# Machine-learning estimates for possibly hypothetical materials (not simulated directly)

[ML-DFT-r2SCAN] Ca-Sn-Bi compound Ca3SnBi [Pm-3m]: intraband plasma frequency = 3.03 eV
[ML-DFT-r2SCAN] La-Mn-Sn compound La8MnSn2 [C2/m]: intraband plasma frequency = 1.88 eV
[ML-DFT-r2SCAN] lithium copper antimonide (LiCuSb) [P4/nmm]: Drude plasma frequency calculated with r2SCAN = 5.43 eV
[ML-DFT-r2SCAN] Sr-Ag-Ni compound SrAg4Ni [F-43m]: intraband plasma frequency = 3.80 eV
[ML-DFT-r2SCAN] Ti-Al-Zn-Ni compound TiAlZn4Ni6 [P-62m]: intraband plasma frequency = 3.79 eV
[ML-DFT-r2SCAN] Sc-Co-Au-La compound ScCoAuLa [F-43m]: intraband plasma frequency = 3.61 eV
[ML-DFT-r2SCAN] zirconium tantalum carbide (Zr2Ta2C3) [C2/m]: intraband plasma frequency = 3.80 eV
[ML-DFT-r2SCAN] Ca-Rh compound Ca5Rh2 [C2/c]: intraband plasma frequency = 2.46 eV
[ML-DFT-r2SCAN] iridium silicide (Ir4Si9) [I4/m]: intraband plasma frequency = 3.68 eV
[ML-DFT-r2SCAN] molybdenum aluminum silicide (MoAlSi) [Pnma]: intraband plasma frequency = 3.42 eV
[ML-DFT-r2SCAN] iron nickel silicide (FeNi14Si) [P4/mmm]: intraband plasma frequency = 4.67 eV
[ML-DFT-r2SCAN] W3Pt12Ge [P4/mmm]: intraband plasma frequency = 3.06 eV
[ML-r²SCAN+U] Zn2Ti2O5 [Pm]: intraband plasma frequency = 1.60 eV
[ML-DFT-r2SCAN] Sc-Zr-Ru compound ScZrRu2 [Fm-3m]: intraband plasma frequency = 6.12 eV
[ML-DFT-r2SCAN] Ta-Ti-Mo compound Ta3TiMo20 [I-4m2]: intraband plasma frequency = 6.39 eV
[ML-DFT-r2SCAN] La5O2N6 [C2/m]: Drude plasma frequency calculated with r2SCAN = 1.67 eV
[ML-DFT-r2SCAN] Zr-Co-Ga compound ZrCo6Ga6 [Immm]: intraband plasma frequency = 2.68 eV
[ML-DFT-r2SCAN] SrMgAg10 [Pmmm]: intraband plasma frequency = 6.18 eV
[ML-r²SCAN+rVV10] CaAu3Sb2 [Immm]: intraband plasma frequency = 3.75 eV
[ML-DFT-r2SCAN] YGa4Si2IrPd [R-3m]: intraband plasma frequency = 4.62 eV
[ML-DFT-r2SCAN] V-Ni-Ti compound V5Ni5Ti2 [C2/m]: intraband plasma frequency = 2.16 eV
[ML-DFT-r2SCAN] Hf4CuAsC2S3 [P4mm]: intraband plasma frequency = 2.66 eV
[ML-DFT-r2SCAN] LaMgNiPt [Amm2]: intraband plasma frequency = 3.84 eV
[ML-DFT-r2SCAN] Ni-Ta-In compound NiTa2In2 [P4/mbm]: intraband plasma frequency = 2.68 eV
[ML-DFT-r2SCAN] Sr-Ca-Pt compound SrCaPt [R3m]: intraband plasma frequency = 2.50 eV
[ML-DFT-r2SCAN] Mg4Zn [Immm]: intraband plasma frequency = 7.20 eV
[ML-DFT-r2SCAN] magnesium manganese tantalum nitride (Mg3MnTa3N8) [R-3m]: intraband plasma frequency = 3.03 eV
[ML-DFT-r2SCAN] Nb4SiC3 [P6_3/mmc]: Drude plasma frequency calculated with r2SCAN = 4.23 eV
[ML-DFT-r2SCAN] La3FeCd2 [P-3m1]: intraband plasma frequency = 2.93 eV
[ML-DFT-r2SCAN] Ca7La9ZnPd2Au7 [Pnma]: intraband plasma frequency = 1.66 eV
[ML-DFT-r2SCAN] barium palladium silicide (BaPd2Si2) [C2/c]: intraband plasma frequency = 2.82 eV
[ML-DFT-r2SCAN] Ce-Nb-In-Au compound Ce2NbIn2Au [R3m]: intraband plasma frequency = 1.55 eV